TiPt8 on Si(001), with segregated Ti | ML-r2SCAN | γ_int -1.5 J m⁻²
Nb3Pb/InGaAs2(001) Schottky contact | ML-r2SCAN | γ_int 0.2 J m⁻²
Zr3Ga2/AlAs(110) Schottky contact | ML-r2SCAN | γ_int 0.3 J m⁻²
Mo2C on β-Ga2O3(001) | ML-r2SCAN | γ_int 2.2 J m⁻²
HfSi2/c-BN(001) Schottky contact | ML-r2SCAN | γ_int 2.5 J m⁻²
TiB on Si(110), with segregated Pt | ML-r2SCAN | γ_int 0.4 J m⁻²
Ti3Sb/AlSb(001) Schottky contact | ML-r2SCAN | γ_int 0.6 J m⁻²
HfSi2 on CdZnTe2(110) | ML-r2SCAN | γ_int 0.7 J m⁻²
Hf5Si3/3C-SiC(100) Schottky contact | ML-r2SCAN | γ_int 1.9 J m⁻²
WRh3/ZnO(000-1) Schottky contact | ML-r2SCAN | γ_int 2.0 J m⁻²
ScPd2Ga/SiGe(110) Schottky contact | ML-r2SCAN | γ_int 0.5 J m⁻²
PtAl2/Ge(111) Schottky contact | ML-r2SCAN | γ_int 0.8 J m⁻²